Zr5Zn2Cu2Pd6Rh4 (Pmmm) by ML-r2SCAN -> bare plasma frequency ωpl 3.1 eV
Ac2NiSi (Amm2) by ML-r2SCAN -> bare plasma frequency ωpl 2.4 eV
La2RuIr3Sn4 (P-4m2) by ML-r2SCAN -> bare plasma frequency ωpl 3.3 eV
Pd4AuZn3 (Pmm2) by ML-r2SCAN -> bare plasma frequency ωpl 6.0 eV
Ti2Co2Pd (I41) by ML-r2SCAN -> bare plasma frequency ωpl 2.5 eV
La18AlFe4Pt6Rh4 (C2) by ML-r2SCAN -> bare plasma frequency ωpl 1.5 eV
Sr3Pd4Al7 (C2/m) by ML-r2SCAN -> bare plasma frequency ωpl 3.6 eV
Y5Mg3In3Ga3Ag5 (R32) by ML-r2SCAN -> bare plasma frequency ωpl 2.7 eV
Au8Al2Fe (P4mm) by ML-r2SCAN -> bare plasma frequency ωpl 5.1 eV
Sr2Au5Zn5 (Pmmm) by ML-r2SCAN -> bare plasma frequency ωpl 6.0 eV
TcCo2Rh2 (P2_12_12_1) by ML-r2SCAN -> bare plasma frequency ωpl 3.1 eV
Mg4Ag3Sn4Pt10 (Cmm2) by ML-r²SCAN, from the Fermi surface -> average plasma frequency ωp 4.6 eV
Li2Ir (P6/mmm) by ML-r2SCAN -> bare plasma frequency ωpl 6.4 eV
Ca4Ag2C (I4_1/amd) by ML-r2SCAN -> bare plasma frequency ωpl 2.6 eV
Nb21Cr3In4Bi4 (Pccm) by ML-r²SCAN+rVV10 -> bare plasma frequency ωpl 2.1 eV
NbNi15Ge2Rh (Ia-3d) by ML-r2SCAN -> bare plasma frequency ωpl 2.5 eV
Zr5Si2Te2 (Cmce) by ML-r²SCAN, from the Fermi surface -> average plasma frequency ωp 1.6 eV
YSc3Fe (Pm-3m) by ML-r2SCAN -> bare plasma frequency ωpl 2.6 eV
SrPtCd2 (Cmcm) by ML-r2SCAN -> bare plasma frequency ωpl 4.3 eV
PtMoTe4 (P21/m) by ML-r²SCAN+rVV10 -> bare plasma frequency ωpl 1.8 eV
TiNi6Pt2 (C2/m) by ML-r2SCAN -> bare plasma frequency ωpl 3.7 eV
Sr12P4CSe2N (P31m) by ML-r2SCAN -> bare plasma frequency ωpl 0.9 eV
Sr2Pd3Ti (Cm) by ML-r2SCAN -> bare plasma frequency ωpl 2.5 eV
Sc2NbC2 (Pmmn) by ML-r2SCAN -> bare plasma frequency ωpl 2.7 eV
Sc6Mg5Ag (Cmmm) by ML-r2SCAN -> bare plasma frequency ωpl 3.1 eV
La2Zr2Pt2O (I4/mmm) by ML-r2SCAN -> bare plasma frequency ωpl 3.5 eV
SrLa5Sn3 (P63/mcm) by ML-r2SCAN -> bare plasma frequency ωpl 2.1 eV
PdIr2F9 (P-3m1) by ML-r2SCAN -> bare plasma frequency ωpl 0.7 eV
Sc2Ti2Fe6AgIr (Cm) by ML-r2SCAN -> bare plasma frequency ωpl 2.6 eV
MgZnGe (Pnma) by ML-r2SCAN -> bare plasma frequency ωpl 3.1 eV
HfPtPdAu (Pmm2) by ML-r2SCAN -> bare plasma frequency ωpl 4.7 eV
ScSn3Bi5 (P-6m2) by ML-r²SCAN+rVV10 -> bare plasma frequency ωpl 4.0 eV